Calculated results with some random noise added

crystal  symmetry  case  theory  remark  result
Ir  Fm-3m  Ru migration by the vacancy mechanism, fcc, on Ir's site, paired with a vacancy of Ir  approximate r2SCAN  -  migration barrier (in all three dimensions) 2.67 eV
BAs  F-43m  0 state of interstitially diffusing Ar, zinc-blende  approximate r2SCAN  -  energy barrier for diffusion (excluding formation) (in all three dimensions) 1.9 eV
La2O3  P-3m1  +1 state of the N_O-V_O pair, hexagonal  approximate r2SCAN  -  migration energy (within the (0 0 1) plane) 0.84 eV
C  Fd-3m  migration of interstitial Au, diamond-cubic, charge -1  approximate r2SCAN  -  energy barrier for diffusion (excluding formation) (in all three dimensions) 7.13 eV
LaAlO3  R-3c  boron migration by the interstitial mechanism, rhombohedral, charge +3  approximate r2SCAN  -  hopping barrier for long-range diffusion (within the (0 0 1) plane) 1.36 eV
CdTe  -  Al_int, q = +1, zinc-blende  approximate r2SCAN  -  kinetic barrier to long-range diffusion (in all three dimensions) 0.51 eV
SrTiO3  I4/mcm  interstitial Co atoms carrying total charge +2, tetragonal, unpaired electrons: 1  approximate HSE06  The search reached its limit of time before it had tried every likely hop, so a lower path is likelier than usual; If the spin changes on the way, to 3 unpaired electrons, the barrier in r2SCAN could be as low as 1.56 eV; If the spin changes on the way, to 3 unpaired electrons, the barrier in HSE06 could be as low as 1.48 eV  kinetic barrier to long-range diffusion (in all three dimensions) 1.88 eV
AlN  P63mc  Zr_Al with a neighbouring V_Al in the -2 charge state, wurtzite  approximate r2SCAN  -  migration barrier (in all three dimensions) 3.09 eV
HfO2  -  Mg(i)(+2), monoclinic  approximate HSE06  -  migration barrier (within the (-1 0 2) plane) 2.82 eV
GaSb  F-43m  interstitial Cr in the +1 charge state, zinc-blende, unpaired electrons: 5  approximate r2SCAN  -  activation energy for migration (in all three dimensions) 0.19 eV
Al2O3  R-3c  vacancy-mediated Sn_Al (V_Al partner) in charge state -2, corundum  approximate HSE06  1 of the search's elastic bands or relaxations gave no result, which could hide a lower path  activation energy for migration (within the (0 0 1) plane) 2.93 eV
SiC  -  +2 state of Ru in interstitial configuration, 4H  approximate HSE06  -  diffusion barrier (within the (0 0 1) plane) 2.95 eV
rhombohedral LiTaO3  -  interstitial Sb in the +5 charge state  approximate r2SCAN  -  migration energy (within the (0 0 1) plane) 4.18 eV
SnO  P4/nmm  Fe migration by the interstitial mechanism, tetragonal, charge +1, unpaired electrons: 3  approximate r2SCAN  -  long-range migration barrier (within the (0 0 1) plane) 0.24 eV
CaF2  Fm-3m  Cu on interstitial sites carrying total charge +2, fluorite-type, unpaired electrons: 1  approximate HSE06  -  activation energy for migration (in all three dimensions) 2.03 eV
GaAs  -  P interstitial, q = +1, zinc-blende  approximate r2SCAN  -  migration energy (in all three dimensions) 0.62 eV
ZnSe  -  interstitial Si carrying total charge +2, zinc-blende  approximate HSE06  -  migration enthalpy (in all three dimensions) 0.98 eV
zinc-blende ZnS  -  interstitial Au atom [+1]  approximate HSE06  -  migration enthalpy (in all three dimensions) 1.02 eV
rock-salt MgO  -  Sc_Mg-V_Mg pair, q = -1  approximate HSE06  -  activation energy for migration (in all three dimensions) 3.4 eV
GaN  P63mc  substitutional S on the N sublattice diffusing with a N vacancy in charge state +2, wurtzite  approximate r2SCAN  The guest and the vacancy have formal charges of one sign, so they may repel, and be kept together only by the definition  migration energy (within the (0 0 1) plane) 3.87 eV
AlAs  F-43m  diffusing H interstitials [-1], zinc-blende  approximate HSE06  -  hopping barrier for long-range diffusion (in all three dimensions) 1.62 eV
Sc2O3  Ia-3  interstitial Ni atoms in the 0 charge state, bixbyite  approximate r2SCAN  -  hopping barrier for long-range diffusion (in all three dimensions) 0.85 eV
wurtzite BeO  -  Ag_int, q = 0, unpaired electrons: 1  approximate r2SCAN  -  migration barrier (within the (0 0 1) plane) 1.52 eV
β-Si3N4  -  -2 state of mobile interstitial C  approximate r2SCAN  -  activation energy for migration (along [0 0 1]) 1.53 eV
germanium  -  As_Ge-V_Ge pair with charge -2, unpaired electrons: 1  approximate r2SCAN  At the lowest form or the saddle a carrier is only weakly bound, and spreads over much of the supercell; The program warned of excitonic_instability at the lowest form or on the highest hop, so an electronic state may not be the lowest  energy barrier for diffusion (excluding formation) (in all three dimensions) 1.07 eV
bcc W  -  W-site Mg with an adjacent W vacancy  approximate r2SCAN  -  migration barrier (in all three dimensions) 2 eV
Al  -  vacancy-mediated Zn_Al (V_Al partner), fcc  approximate r2SCAN  -  kinetic barrier to long-range diffusion (in all three dimensions) 0.8 eV
rock-salt ZrN  -  Pt_Zr with a neighbouring V_Zr  approximate r2SCAN  -  migration barrier (in all three dimensions) 3.06 eV
HfSiO4  I41/amd  Ag migration by the interstitial mechanism, zircon-type, charge +1  approximate r2SCAN  -  migration energy (along [0 0 1]) 0.25 eV
In0.5Ga0.5As, with In and Ga in alternate (001) planes (the real alloy is mostly random)  -  +2 state of Hf_i  approximate r2SCAN  -  activation energy for migration (within the (0 0 1) plane) 1.41 eV
ZnO  P63mc  migration of interstitial carbon, wurtzite, charge +4  approximate r2SCAN  -  migration barrier (within the (0 0 1) plane) 1.58 eV
GaP  F-43m  vacancy-mediated Be_Ga (V_Ga partner) [-4], zinc-blende  approximate r2SCAN  The guest and the vacancy have formal charges of one sign, so they may repel, and be kept together only by the definition  migration barrier (in all three dimensions) 2.69 eV